- PtAl2 on 3C-SiC(110): ML-r²SCAN with HSE06 band edges (remark: this method failed a lab check) electron barrier 0.9 eV
- NiSb2 contact on AlN(10-10): ML-r²SCAN with HSE06 band edges (remark: this method failed a lab check) electron barrier 2.8 eV
- Zr2Pd contact on Si(111), with interfacial Ga: ML-r²SCAN with HSE06 band edges (remark: this method failed a lab check) electron barrier 0.4 eV
- YGa6 contact on InAs(001): ML-r²SCAN with HSE06 band edges (remark: this method failed a lab check) electron barrier -0.6 eV
- Nb3Ga contact on GaN(0001): ML-r²SCAN with HSE06 band edges (remark: this method failed a lab check) electron barrier 0.7 eV
- Ag on β-Ga2O3(001): ML-r²SCAN with HSE06 band edges (remark: this method failed a lab check) electron barrier 1.3 eV
- Ca2N contact on 6H-SiC(000-1): ML-r²SCAN with HSE06 band edges (remark: this method failed a lab check) electron barrier 2.7 eV
- La2Sb contact on 6H-SiC(0001): ML-r²SCAN with HSE06 band edges (remark: this method failed a lab check) electron barrier 0.8 eV